Estimated by a model fitted to DFT

P-62m TaN(10-10) grown on P6<sub>3</sub>/mmc Co(10-10)
functional: ML-estimated r2SCAN+rVV10
work of separation per unit area: 3.95 J m-2

P4<sub>2</sub>/mnm TaO<sub>2</sub>(100) grown on P4<sub>2</sub>/mnm SnO<sub>2</sub>(110)
functional: ML-estimated r2SCAN+rVV10
remark: this method failed a lab check: work of separation
work of separation per unit area: 1.95 J m-2